According to ML-r2SCAN+rVV10, the hexagonal VB2(10-12)/rhombohedral Bi2GeTe4(0001) interface has a shortest nearest-neighbour distance across the interface of 2.48 Å.